Rough figures, taken from calculations and perturbed at random

approximate HSE06 run on 2H-WSe2, Mo_W-P_Se associate finished: transition level ε(0/-) measured down from the CBM = 1.7 eV
approximate HSE06 run on monoclinic Ga2O3, Be_Ga-C_O associate finished: transition level ε(3+/+) measured down from the CBM = 1.09 eV
approximate HSE06 run on AlAs, V_Al-H_i associate (remark: v_Al–H_i can rearrange into a lower defect) finished: transition level ε(+/0) measured down from the CBM = 2.24 eV
approximate HSE06 run on wurtzite AlN (space group P63mc), B on Al's site next to a vacancy of Al (remark: B_Al–v_Al can rearrange into a lower defect) finished: transition level ε(+/0) measured down from the CBM = 4.57 eV
approximate HSE06 run on GaN, Sc_Ga-V_Ga associate (remark: Sc_Ga–v_Ga can rearrange into a lower defect) finished: transition level ε(+/0) measured down from the CBM = 2.35 eV
approximate HSE06 run on m-HfO2, N_i center (remark: N_i can rearrange into a lower defect) finished: transition level ε(0/-) measured down from the CBM = 2.93 eV
approximate HSE06 run on C (space group Fd-3m, cubic), N_C-H_i associate finished: transition level ε(+/0) measured down from the CBM = 4.3 eV
approximate HSE06 run on CuAu-type In0.5Ga0.5As, Be_Ga-Zn_Ga associate, an ordered alloy (remark: at or just beyond a band edge in HSE06) finished: transition level ε(0/2-) measured down from the CBM = 0.82 eV
approximate HSE06 run on HfSiO4 (space group I41/amd, tetragonal), Si_Hf center finished: transition level ε(0/-) measured down from the CBM = 1.99 eV
approximate HSE06 run on h-BN (space group P63/mmc), C on B's site next to a vacancy of N (remark: C_B–v_N can rearrange into a lower defect) finished: transition level ε(2+/+) measured down from the CBM = 4.45 eV
approximate HSE06 run on α-Al2O3 (space group R-3c), C on Al's site next to C on O's site (remark: a level of C_Al–C_O may be missing) finished: transition level ε(0/-) measured down from the CBM = 4.91 eV